| crystal | space group | case | method | result |
|---|---|---|---|---|
| NbCrTi | Imma | - | ML-r2SCAN | maximum local spin magnetic moment μ_spin within a sphere 1.64 Bohr magnetons |
| CsTaBr6 | C2/c | - | ML-r2SCAN+rVV10 | predicted hydrostatic deformation potential of the lowest direct gap (dE/d ln V) 0.91 eV |
| CaMg(SO3)2 | C2/c | - | ML-r2SCAN | P-wave velocity VP 6.30 km s⁻¹ |
| BaTeO3 | Pnnm | - | ML-r2SCAN shifted to the HSE06 gap | Abbe value 29.5 |
| PbCu(SeO3)2 | Cm | - | ML-r2SCAN+U | maximum phonon frequency 836 cm-1 |
| Ba4Mg8TiZn3 | Cmcm | - | ML-r2SCAN | bulk-to-shear modulus ratio 1.90 |
| R-3m RbNdSe2(10-14) on I-42d CaGeN2(110) | - | - | ML-r2SCAN+rVV10 | shortest nearest-neighbour distance across the interface 2.34 angstrom |
| LiY2 | Pbca | - | ML-r2SCAN | Debye temperature θD from the average phonon frequency 283 K |
| Ca3ZrPd4 | P4/mmm | - | ML-r2SCAN | absorptive part of the interband relative permittivity at 1.25 eV 30.4 |
| IrO2(100) [P42/mnm]/Nb3Te(110) [Pm-3n] | - | - | ML-r2SCAN+rVV10 | work function of the film minus that of the substrate 2.55 eV |
| Eu2SiO3Br2 | I4/m | at 300 K | ML-r2SCAN | frequency at 90% cumulative lattice thermal conductivity 183 cm-1 |
| RbNpPuO6 | R3m | - | ML-r2SCAN shifted to the HSE06 gap | birefringence in the long-wavelength limit 0.111 |